Approximate values from a learned model for materials that may not exist

Calculations on Zr2Zn11Ga3Pd2 in Pmna with ML-DFT-r2SCAN yield a ratio of absorption cross-section to particle volume for a small sphere suspended in water at wavelengths of 700 to 1350 nm of 4.01 μm²/μm³.

Calculations on ZrMo2W5N10 in P4/mmm with ML-DFT-r2SCAN yield a ratio of absorption cross-section to particle volume for a small sphere suspended in water at wavelengths of 700 to 1350 nm of 4.78 μm²/μm³.

Calculations on FeNiRh$_4$Zn$_2$ in P4/mmm, No. 123 with ML-DFT-r2SCAN yield a ratio of absorption cross-section to particle volume for a small sphere suspended in water at wavelengths of 700 to 1350 nm of 3.89 μm²/μm³.

With ML-r2SCAN+rVV10, we obtain for CdLuTe$_4$Yb in P312, No. 149 a ratio of absorption cross-section to particle volume for a small sphere suspended in water at wavelengths of 700 to 1350 nm of 4.95 μm²/μm³.

Calculations on Mn$_2$SnTi in Pm$\bar{3}$, No. 200 with ML-DFT-r2SCAN yield a ratio of absorption cross-section to particle volume for a small sphere suspended in water at wavelengths of 700 to 1350 nm of 5.51 μm²/μm³.

Calculations on CaRhSn$_3$ in I4mm, No. 107 with ML-DFT-r2SCAN yield a ratio of absorption cross-section to particle volume for a small sphere suspended in water at wavelengths of 700 to 1350 nm of 5.02 μm²/μm³.

Calculations on Ge$_3$Pt$_2$SbSr$_3$ in Amm2, No. 38 with ML-DFT-r2SCAN yield a ratio of absorption cross-section to particle volume for a small sphere suspended in water at wavelengths of 700 to 1350 nm of 6.76 μm²/μm³.

With ML-DFT-r2SCAN, we obtain for ErLaSn in I4/mmm, No. 139 a ratio of absorption cross-section to particle volume for a small sphere suspended in water at wavelengths of 700 to 1350 nm of 5.20 μm²/μm³.

Calculations on Cu2W in Fd-3m with ML-DFT-r2SCAN yield a ratio of absorption cross-section to particle volume for a small sphere suspended in water at wavelengths of 700 to 1350 nm of 3.73 μm²/μm³.

Calculations on AlNbTl$_2$ in P4/mmm, No. 123 with ML-DFT-r2SCAN yield a ratio of absorption cross-section to particle volume for a small sphere suspended in water at wavelengths of 700 to 1350 nm of 5.03 μm²/μm³.

With ML-DFT-r2SCAN, we obtain for GdPd$_7$Sr$_8$ in P3, No. 143 a ratio of absorption cross-section to particle volume for a small sphere suspended in water at wavelengths of 700 to 1350 nm of 7.11 μm²/μm³.

Calculations on IrO$_6$Sr$_2$Y in P$\bar{3}$m1, No. 164 with ML-DFT-r2SCAN yield a ratio of absorption cross-section to particle volume for a small sphere suspended in water at wavelengths of 700 to 1350 nm of 3.41 μm²/μm³.

Calculations on Ba2MgSnO6 in Fm-3m with ML-DFT-r2SCAN yield a ratio of absorption cross-section to particle volume for a small sphere suspended in water at wavelengths of 700 to 1350 nm of 23.1 μm²/μm³.

With ML-DFT-r2SCAN, we obtain for CuGa$_2$Zn in Cmcm, No. 63 a ratio of absorption cross-section to particle volume for a small sphere suspended in water at wavelengths of 700 to 1350 nm of 2.17 μm²/μm³.

Calculations on Al$_5$CuNi$_4$ in P4/mmm, No. 123 with ML-DFT-r2SCAN yield a ratio of absorption cross-section to particle volume for a small sphere suspended in water at wavelengths of 700 to 1350 nm of 8.52 μm²/μm³.

With ML-DFT-r2SCAN, we obtain for MgZn2InPd12 in I4/mmm a ratio of absorption cross-section to particle volume for a small sphere suspended in water at wavelengths of 700 to 1350 nm of 5.06 μm²/μm³.